Estimates from a network trained on simulations for known or invented materials (not simulated directly):

ML-r²SCAN run on Pt₁₂TbB₆ [R-3m, no. 166] finished: Young's modulus = 152 GPa
ML-r²SCAN run on Bi₃Sn₉Ag₄₈La₄ [P1, no. 1] finished: predicted band gap with spin-orbit coupling = 0.00 eV
ML-r²SCAN run on RuPdAs6 [Pn-3] finished: lead of parallel spins over the best other order = -2 meV per magnetic atom
ML-r²SCAN run on Ga₄PdRh₃Y₂ [P-4m2, no. 115] finished: reflectance (450 nm) = 52.2 %
ML-r2SCAN+rVV10 with HSE06 band edges run on CaPtF₆(01-12) (R-3)/PbI₂(0001) (P6₃mc) [4H polytype] finished: conduction offset (film less substrate) = 0.16 eV
ML-r²SCAN run on Ga₃CuCa₄ [Pmm2, no. 25] finished: elastic constant (C66) = 35.8 GPa
ML-r²SCAN run on Nb₃AuMg₂ [R-3m, no. 166] finished: permittivity at 633 nm (ε2) = 26.4
ML-r²SCAN run on Ta3W2Pd [P4/mmm] finished: interband ε2 (1.25 eV) = 35.1
ML-r2SCAN+rVV10 run on amorphous Zr60Al26Na7Hf7 oxide (remark: a learned potential made the glass) finished: mean bond length = 2.087 Å
ML-r²SCAN run on Cu₃Sr₂P₄ [P4mm, no. 99] finished: interband ε2 (1.5 eV) = 6.7
ML-r²SCAN run on Ni₃GeWO₈ [Cm, no. 8] finished: gap slope with pressure = -5 meV/GPa
ML-r2SCAN+rVV10 run on Bi₄Te₅O [P-6m2, no. 187] finished: electron mass (along c) = 1.33 m_e
ML-r²SCAN run on Sn₄Sb [C2/m, no. 12] finished: universal anisotropy index = 2.17
ML-r2SCAN+rVV10 run on C₁₀H₈MnGe₁₄ [P-1, no. 2] finished: bulk over shear modulus = 1.46
ML-r²SCAN run on FeLu₂Te₄ [P2₁/m, no. 11] finished: density = 7.23 g/cm³
ML-r²SCAN run on HfTaMoIr [F-43m] finished: least unscreened plasma energy over polarisations = 3.29 eV
ML-r2SCAN+rVV10 shifted to the HSE06 gap run on H₁₃C₁₁Br₂N₃O₆ [P-1, no. 2] finished: refractive index at 589 nm = 1.83
ML-r2SCAN+rVV10 run on Zr₂NaTe₃ [C2/m, no. 12], neutral missing tellurium atom finished: change of the net moment by a vacancy = 0.005 μB
ML-r²SCAN run on Al5WO9 [P-3] finished: Young's modulus = 354 GPa
ML-r²SCAN run on Ba₄SiTcSn₆ [Cm, no. 8] finished: lowest plasma frequency = 0.91 eV
ML-r²SCAN run on MoP2 [P-6m2], at 300 K finished: median lifetime (heat carriers) = 30.5 ps
ML-r²SCAN run on ZnPt₄Ba₂As₃ [P-4m2, no. 115] finished: plasmonic quality −ε1/ε2 at 633 nm = 0.10
ML-r2SCAN+rVV10 run on AcHPo [P31m, no. 157] finished: electron mass (in the ab plane) = 0.36 m_e
ML-r2SCAN shifted to the HSE06 gap run on AgYSrSe₃ [Pnma, no. 62] finished: refractive index at 589 nm (along c) = 2.79